Estimated by a model fitted to DFT

{"compound": "HgPo (100) [Fm-3m] covered by Mg (0001) [P6_3/mmc]", "method": "surrogate r2SCAN+rVV10", "work per unit area to separate the interface into two free surfaces [J/m^2]": 1.24}
{"compound": "Ge3N4 (10-10) [P31c] covered by Ta (110) [Im-3m]", "method": "surrogate r2SCAN+rVV10", "remark": "this method failed a lab check: work of separation", "work per unit area to separate the interface into two free surfaces [J/m^2]": 4.31}
{"compound": "NbN (10-10) [P-6m2] covered by TiAl3 (112) [I4/mmm]", "method": "surrogate r2SCAN+rVV10", "work per unit area to separate the interface into two free surfaces [J/m^2]": 2.64}
{"compound": "HfMo2 (100) [Fd-3m] covered by YSi2 (101) [I4_1/amd]", "method": "surrogate r2SCAN+rVV10", "work per unit area to separate the interface into two free surfaces [J/m^2]": 3.97}
{"compound": "RbDyO2 (10-14) [R-3m] covered by YGa2 (0001) [P6/mmm]", "method": "surrogate r2SCAN+rVV10", "remark": "this method failed a lab check: work of separation", "work per unit area to separate the interface into two free surfaces [J/m^2]": 1.5}
{"compound": "Pmc21 ScAlN2(110) [wurtzite (10-10)] on F-43m CdS(110)", "method": "surrogate r2SCAN+rVV10", "work per unit area to separate the interface into two free surfaces [J/m^2]": 1.3}
{"compound": "ZnAl2S4 (100) [Fd-3m] covered by In (001) [I4/mmm]", "method": "surrogate r2SCAN+rVV10", "remark": "this method failed a lab check: work of separation", "work per unit area to separate the interface into two free surfaces [J/m^2]": 0.34}
{"compound": "Pm-3m ScPd3(110) on R-3 BiI3(01-12)", "method": "surrogate r2SCAN+rVV10", "remark": "this method failed a lab check: work of separation", "work per unit area to separate the interface into two free surfaces [J/m^2]": 1.8}
{"compound": "ZnGeAs2 (110) [I-42d] covered by W (110) [Im-3m]", "method": "surrogate r2SCAN+rVV10", "remark": "this method failed a lab check: work of separation", "work per unit area to separate the interface into two free surfaces [J/m^2]": 2.95}
{"compound": "Cu (110) [Fm-3m] covered by Os (10-11) [P6_3/mmc]", "method": "surrogate r2SCAN+rVV10", "work per unit area to separate the interface into two free surfaces [J/m^2]": 4.14}
{"compound": "Pt2Ge (10-10) [P-62m] covered by CuAl2 (101) [I4/mcm]", "method": "surrogate r2SCAN+rVV10", "work per unit area to separate the interface into two free surfaces [J/m^2]": 3.47}
{"compound": "Cs2S (100) [Pnma] covered by ZrO2 (110) [Fm-3m]", "method": "surrogate r2SCAN+rVV10", "work per unit area to separate the interface into two free surfaces [J/m^2]": 0.58}
{"compound": "ScPdSb (110) [F-43m] covered by GaSb (110) [F-43m]", "method": "surrogate r2SCAN+rVV10", "work per unit area to separate the interface into two free surfaces [J/m^2]": 1.88}
{"compound": "P-3m1 Hf2N2S(01-11) on F-43m BeSe(110)", "method": "surrogate r2SCAN+rVV10", "work per unit area to separate the interface into two free surfaces [J/m^2]": 0.94}
{"compound": "SrTa2O6 (100) [Pnma] covered by NbB (111) [Cmcm]", "method": "surrogate r2SCAN+rVV10", "remark": "this method failed a lab check: work of separation", "work per unit area to separate the interface into two free surfaces [J/m^2]": 1.5}
{"compound": "Cmcm TaB(111) on Cmcm HfSi2(001)", "method": "surrogate r2SCAN+rVV10", "work per unit area to separate the interface into two free surfaces [J/m^2]": 3.83}
{"compound": "CsCl (110) [Pm-3m] covered by SrBiO3 (011) [P2_1/c]", "method": "surrogate r2SCAN+rVV10", "work per unit area to separate the interface into two free surfaces [J/m^2]": 0.4}
{"compound": "YPtSb (110) [F-43m] covered by ZrW2 (111) [Fd-3m]", "method": "surrogate r2SCAN+rVV10", "remark": "this method failed a lab check: work of separation", "work per unit area to separate the interface into two free surfaces [J/m^2]": 3.1}
{"compound": "PtIn2 (111) [Fm-3m] covered by In (101) [I4/mmm]", "method": "surrogate r2SCAN+rVV10", "work per unit area to separate the interface into two free surfaces [J/m^2]": 1.24}
{"compound": "HfC (100) [Fm-3m] covered by Co2Si (100) [Pnma]", "method": "surrogate r2SCAN+rVV10", "work per unit area to separate the interface into two free surfaces [J/m^2]": 4.12}
{"compound": "C2/m Nb6C5(110) on I4/mmm OsAl2(001)", "method": "surrogate r2SCAN+rVV10", "remark": "this method failed a lab check: work of separation", "work per unit area to separate the interface into two free surfaces [J/m^2]": 3.04}
{"compound": "NiCl2 (0001) [R-3m] covered by Tb2O2Te (101) [I4/mmm]", "method": "surrogate r2SCAN+rVV10", "work per unit area to separate the interface into two free surfaces [J/m^2]": 0.52}
{"compound": "Pt (110) [Fm-3m] covered by Nb21S8 (110) [I4/m]", "method": "surrogate r2SCAN+rVV10", "work per unit area to separate the interface into two free surfaces [J/m^2]": 6.25}
{"compound": "ZnIn2Te4 (100) [I-4] covered by Ag (100) [Fm-3m]", "method": "surrogate r2SCAN+rVV10", "remark": "this method failed a lab check: work of separation", "work per unit area to separate the interface into two free surfaces [J/m^2]": 0.77}
{"compound": "Im-3m Nb(110) on Fm-3m NdTe(100)", "method": "surrogate r2SCAN+rVV10", "work per unit area to separate the interface into two free surfaces [J/m^2]": 2.03}
{"compound": "NaRhO2 (10-14) [R-3m] covered by CuFeO2 (01-12) [R-3m]", "method": "surrogate r2SCAN+rVV10", "work per unit area to separate the interface into two free surfaces [J/m^2]": 2.36}
{"compound": "P4/nmm SmSF(001) on P-4m2 InGaSb2(001) [zincblende (100)]", "method": "surrogate r2SCAN+rVV10", "work per unit area to separate the interface into two free surfaces [J/m^2]": 0.44}
{"compound": "Cu2S (101) [P4_32_12] covered by ZrAl3 (001) [I4/mmm]", "method": "surrogate r2SCAN+rVV10", "remark": "this method failed a lab check: work of separation", "work per unit area to separate the interface into two free surfaces [J/m^2]": 1.79}
{"compound": "CuCl (110) [F-43m] covered by ZrO2 (001) [P4_2/nmc]", "method": "surrogate r2SCAN+rVV10", "work per unit area to separate the interface into two free surfaces [J/m^2]": 0.9}
{"compound": "BaMg2P2 (0001) [P-3m1] covered by ScGe2 (001) [Cmcm]", "method": "surrogate r2SCAN+rVV10", "remark": "this method failed a lab check: work of separation", "work per unit area to separate the interface into two free surfaces [J/m^2]": 1.11}
{"compound": "Cmce P(010) on Pm-3m PbTiO3(110)", "method": "surrogate r2SCAN+rVV10", "work per unit area to separate the interface into two free surfaces [J/m^2]": 0.35}
{"compound": "P63/mmc PtSb(10-10) on I4122 CdAs2(110)", "method": "surrogate r2SCAN+rVV10", "remark": "this method failed a lab check: work of separation", "work per unit area to separate the interface into two free surfaces [J/m^2]": 0.87}